# Learned estimates of DFT results for real and hypothetical materials (not calculations)

We ran ML-DFT-r2SCAN on the (111) surface of Ba2Ti3Sn2Pd3Pb5 (Fmm2) and found that its valence band maximum below the vacuum level is 3.7 eV. When the (4 0 -1) face of Cs2GeSe3 (C2/m, No. 12) is calculated with ML-r²SCAN+rVV10, the valence band maximum below the vacuum level is 4.4 eV. When the (2 0 -1) face of LiNa2Sc3Se6 (C2/m, No. 12) is calculated with ML-r²SCAN+rVV10, the valence band maximum below the vacuum level is 5.0 eV. When the (2 1 0) face of AlK4LiO4 (Pbca, No. 61) is calculated with ML-DFT-r2SCAN, the valence band maximum below the vacuum level is 2.6 eV. We ran ML-DFT-r2SCAN on the (0 0 1) face of C6H6CeNO8S (P-1, No. 2) and found that its valence band maximum below the vacuum level is 4.1 eV. When the (1 0 0) face of CdMg2S5Zn2 (Imm2, No. 44) is calculated with ML-r²SCAN+rVV10, the valence band maximum below the vacuum level is 6.5 eV. We ran ML-DFT-r2SCAN on the (1 0 0) face of Br2Mn (Fd-3m, No. 227) and found that its valence band maximum below the vacuum level is 6.5 eV. We ran ML-DFT-r2SCAN on the (1 1 4) face of K2O4Te (I4/mmm, No. 139) and found that its valence band maximum below the vacuum level is 4.7 eV. When the (0 2 1) face of AuO24Pr8Sc7 (P-1, No. 2) is calculated with ML-DFT-r2SCAN (remark: 4f levels left out), the valence band maximum below the vacuum level is 5.9 eV. We ran ML-DFT-r2SCAN on the (3 1 1) face of Ca4Nb2O9 (Pbcn, No. 60) and found that its valence band maximum below the vacuum level is 5.8 eV. When the (1 1 2) face of Ge2HfO8Zr (I-4, No. 82) is calculated with ML-DFT-r2SCAN, the valence band maximum below the vacuum level is 7.3 eV. We ran ML-DFT-r2SCAN on the (1-12) surface of Ba2LaTaO6 (P-1) and found that its valence band maximum below the vacuum level is 5.2 eV.